Q: What does ML-DFT (r2SCAN) give for a-ZrO2 with a Nb3Sc overlayer (remark: a learned potential made the glass; this method failed a lab check)?
A: The metal gate effective work function is 3.71 eV.

Q: What does ML-r2SCAN+U give for monoclinic Ti2PuLa6Na5O17 (space group P2_1/c, No. 14)?
A: The G is 49 GPa.

Task: estimate the ML-r2SCAN+rVV10 result for the ruthenium(10-10)–monolayer germanium selenide interface.
Answer: unrelaxed work of separation W_sep 3.93 J/m²

Task: estimate the ML-r2SCAN+rVV10 with HSE06 band edges result for the Pm-3m Ti3AlN(100)/Pmc2_1 AlGaN2(100) [wurtzite (11-20)] interface (remark: this method failed a lab check).
Answer: electron injection barrier 1.58 eV

Task: estimate the ML-DFT (r2SCAN) result for SmRu2GeIn (space group I4mm).
Answer: G 51 GPa

Q: What does ML-DFT (r2SCAN) give for triclinic ZrBa4Sb4 (space group P-1, No. 2) (remark: without LO-TO splitting)?
A: The highest optical phonon frequency at Γ is 207 cm-1.

Task: estimate the ML-DFT (r2SCAN) result for PbLa2ZnS5 (space group I4/mcm) (remark: without LO-TO splitting).
Answer: highest optical phonon frequency at Γ 354 cm-1

Q: What does ML-DFT (r2SCAN) give for orthorhombic strontium orthotitanate (Sr2TiO4) (space group Ama2, No. 40)?
A: The incompressibility is 104 GPa.

Q: What does ML-r2SCAN+rVV10 give for the (-121) surface plane of triclinic La2(C2O4)3·6H2O (space group P-1, No. 2) (from the bulk band edges)?
A: The E_vac − E_VBM is 6.96 eV.

Task: estimate the ML-HSE06 + spin-orbit coupling result for the junction between In0.625Ga0.375As0.875Sb0.125 and InxAl1−xP (x = 0.8125), (001) orientation, at the in-plane lattice constant of GaSb (remark: this method failed a lab check).
Answer: hole barrier from the first layer into the second layer 0.45 eV

Q: What does ML-r2SCAN+rVV10 give for Te-Ag-Se-Sb glass (20 at.% Ag, 19 at.% Se and 13 at.% Sb, balance Te) (remark: a learned potential made the glass)?
A: The E-modulus is 27.9 GPa.

Task: estimate the ML-DFT (r2SCAN) result for rhombohedral ZrSc3Rb3Se8 (space group R32, No. 155).
Answer: mean κ_lat at 300 K with no phonon–isotope scattering (r2SCAN phonon BTE) 1.47 W/(m K)

Q: What does ML-hybrid DFT (HSE06) give for amorphous Sb95Al5 oxynitride with 31% N (remark: a learned potential made the glass)?
A: The predicted band gap including tail states is 2.58 eV.

Q: What does ML-HSE06 + spin-orbit coupling give for the junction between In0.25Al0.125Ga0.625As and gallium arsenide, (001) orientation, at the in-plane lattice constant of GaAs (remark: this method failed a lab check)?
A: The hole barrier from the first layer into the second layer is 0.03 eV.

Q: What does ML-DFT (r2SCAN) give for a-ZrO2 with a crystalline W3ZrC4 overlayer, with 4.5 O/nm² at the interface (remark: a learned potential made the glass)?
A: The unrelaxed work of separation is 3.39 J/m².

Q: What does ML-DFT (r2SCAN) give for Ra2CuTeO6 (space group P-1) (at 300 K)?
A: The isotopically pure κ_ph is 2.00 W/(m K).

Task: estimate the ML-r2SCAN+rVV10 result for the aluminum(100)–monolayer α-In2Se3 (octahedral indium down) interface.
Answer: unrelaxed work of separation W_sep 4.03 J/m²

Task: estimate the ML-DFT (r2SCAN) result for a neutral Ba vacancy in BaAuSn3 (space group I4mm) (Ba-rich).
Answer: energy of formation 3.23 eV

Q: What does ML-r2SCAN with hybrid band edges give for InGaAs2 with an a-Mg0.5Ti0.5O1.29N0.14 overlayer (remark: a learned potential made the glass; this method failed a lab check)?
A: The electron barrier from the semiconductor into the insulator is 1.89 eV.

Task: estimate the ML-r2SCAN+rVV10 with HSE06 band edges result for Ga(010) on LiF(001) (rock salt structure).
Answer: electron injection barrier 6.44 eV

Q: What does ML-DFT (r2SCAN) give for Cu2Ti2O5 (space group C2/c) (at 300 K)?
A: The isotopically pure κ_ph is 3.3 W/(m K).

Task: estimate the ML-r2SCAN+D3 result for Se-Ge-S glass (13 at.% Ge and 9 at.% S, balance Se) (remark: a learned potential made the glass).
Answer: energy of formation (E_form) -0.02 eV per atom

Task: estimate the ML model of a dielectric-dependent hybrid + spin-orbit coupling result for La0.5Y0.5ScO3/K0.5Na0.5SbO3 on SrTiO3(001) (remark: this method failed a lab check).
Answer: hole barrier from the first layer into the second layer 0.68 eV

Q: What does ML-hybrid DFT (HSE06) give for rhombohedral TcLi2Cl6 (space group R-3, No. 148)?
A: The predicted electronic band gap is 3.09 eV.